Please note that all values here are machine-learned estimates of the indicated method's results, not actual calculations or measurements. Some random noise has been added.

The entry for TiN(001) on Mo-terminated Mo$_3$Si(110) with F impurities at 5.0e14 cm⁻² trapped beneath the film (remark: not checked against measurements) records the estimated r2SCAN separation energy per unit area (after relaxation, impurity kept on the side that minimizes the energy) as about 0.83 J/m².
Estimated r2SCAN+rVV10 predicts the relaxed work of separation (impurity left on the energetically preferred surface) for Tl(0001) deposited over Mn at 1.14 monolayer coverage on Al-terminated AlB$_2$(0001) (remark: this method has passed no lab check, and failed one on pairs that react) to be 2.0 J/m².
Result for Co(0001) on PtCoO$_2$(01-12) with 4.3 atoms/nm² of Cl trapped beneath the film (remark: not checked against measurements), estimated r2SCAN level, interfacial work of separation: 0.6 J/m².
Note on an interface holding Ti at an areal density of 13.1 nm^-2 between Sr(001) and LaScO$_3$(100) (remark: this method failed a lab check: a work of adhesion's change between two substrates): relaxed adhesion energy (work per area to split the interface, minimized over which surface keeps the impurity) with estimated r2SCAN+rVV10 is about 1.6 J/m².
Estimated r2SCAN puts the work of separation (relaxed, with the impurity staying on whichever surface gives the lower energy) for an interface holding an amount of Cl equivalent to 0.42 ML between W(110) and NbB(010) (remark: not checked against measurements) at 0.3 J/m².
Within the estimated r2SCAN+rVV10 approximation, the impurity-modified work of separation for the Al$_3$Sc(111)/C49-type TiSi$_2$(010) boundary decorated with 9.7e14 atoms/cm² of H (remark: this method has passed no lab check, and failed one on pairs that react) takes the value about 1.7 J/m².
In the case of La(111) on TaC(110) with Si at 5.9 atoms per nm² where the two meet (remark: not checked against measurements), the relaxed separation work from estimated r2SCAN is 3.2 J/m².
Method: estimated r2SCAN+rVV10; property: work of separation; structure: In(101) on NiSi(011) with F at 0.45 monolayer coverage trapped beneath the film (remark: this method has passed no lab check, and failed one on pairs that react); value: 1.1 J/m².
The short answer is that the estimated r2SCAN+rVV10 work of separation (relaxed separated slabs minus the joined interface, per unit area, with the impurity on its preferred side) for the interface between Pt(001) and RuO$_2$(100) containing a sheet density of 1.1e15 F atoms per cm² (remark: this method has passed no lab check, and failed one on pairs that react) is 1.79 J/m².
Here the separation energy per unit area (after relaxation, impurity kept on the side that minimizes the energy) for Co(0001) in contact with corundum-type In$_2$O$_3$(01-12) across an interface containing F at an areal density of 7.9 nm^-2 (remark: this method failed a lab check: a work of adhesion's change between two substrates) is given by estimated r2SCAN+rVV10 as about 1.36 J/m².
Estimated r2SCAN+rVV10 relaxed work of separation (cost per unit area of detaching the film, with the impurity on the more favourable face) for Cd(0001) on B-terminated AlB$_2$(0001) with 9.2 atoms of S per square nanometre trapped beneath the film (remark: this method has passed no lab check, and failed one on pairs that react): about 0.62 J/m².
